Predictions of a model fitted to DFT for real and hypothetical materials:

ML-r2SCAN with hybrid band edges run on amorphous La0.7Lu0.3O1.5 on Si (remark: a learned potential made the glass; this method failed a lab check) finished: electron barrier = 1.79 eV
ML-r2SCAN+rVV10 run on Ta(110)/BaWO4(101) (scheelite type) interface (remark: this method failed a lab check) finished: work of separation = 0.88 J/m²